Estimates, from a fitted model

# ML-estimated in-plane lattice constant [nm]; ML-estimated thermal conductivity [W/mK]; ML-estimated highest Raman-active frequency [wavenumbers]
Hf<sub>0.29</sub>B<sub>2</sub>V<sub>0.71</sub> (space group P6/mmm) is 0.3239, 65, 933
BaCo2CsF7 (space group Fd-3m) is 0.782, 1.30, 495
CsBi<sub>2</sub>Sb<sub>3</sub>O<sub>11</sub> (space group Pn-3) is 0.883, 2.11, 800
CdFe<sub>3</sub>N (space group Pm-3m) is 0.3948, 8.5, 582
PbZr<sub>0.63</sub>Ti<sub>0.37</sub>O<sub>3</sub> (space group R3c) is 0.4838, 1.35, 761
Co<sub>2.97</sub>Zn<sub>1.01</sub>N<sub>0.7125</sub>Li<sub>0.2375</sub>O<sub>0.07</sub> (space group Pm-3m) is 0.4088, 15.0, 623
NaP2Pt (space group Fm-3m) is 0.668, 4.43, 479
Sr2Zn2CoSe2O2 (space group I4/mmm) is 0.4036, 1.99, 482
YbBi<sub>3</sub> (space group Pm-3m) is 0.4640, 16.3, 118
CrCoCuNi (space group Fm-3m) is 0.3713, 28.0, 289
PrGeAu (space group P-62m) is 0.4550, 3.30, 190
Cu4Mn3B3CO15 (space group P63) is 1.063, 3.15, 1573
Ca2CdRuO6 (space group Fm-3m) is 0.773, 2.42, 732
HfSn<sub>2</sub>F<sub>12</sub> (space group R-3c) is 0.720, 2.39, 698
KSrSb (space group P4/nmm) is 0.704, 1.52, 150
YbNb<sub>3</sub>Te<sub>6</sub> (space group P6<sub>3</sub>22) is 0.818, 1.58, 246
CeNi4Ga (space group P6/mmm) is 0.5265, 12.1, 305
LaCuS0.18Te0.82O (space group P4/nmm) is 0.4199, 2.12, 436
Sr3Cr2SO9 (space group P-62c) is 0.682, 1.92, 1066
LiFeI<sub>3</sub> (space group I4/mmm) is 0.648, 0.94, 279
TbH<sub>4</sub>IrPt (space group P2<sub>1</sub>3) is 0.5875, 13.3, 1499
K<sub>3</sub>Li<sub>3</sub>Co<sub>2</sub>F<sub>12</sub> (space group Ia-3d) is 0.926, 1.84, 600
CoGe<sub>3</sub>Se (space group I4mm) is 0.4746, 10.2, 282
Pr<sub>0.08</sub>Nd<sub>0.92</sub>Bi (space group Fm-3m) is 0.710, 5.6, 133
Pr<sub>0.05</sub>Nd<sub>0.95</sub>Sc<sub>0.9</sub>Sb (space group I4/mmm) is 0.4467, 4.93, 217
Nb<sub>9</sub>Ni<sub>2</sub>B<sub>8</sub>Ru<sub>18</sub> (space group P4/mbm) is 0.873, 11.4, 515
ScAgF<sub>4</sub> (space group P-6) is 0.5533, 1.39, 507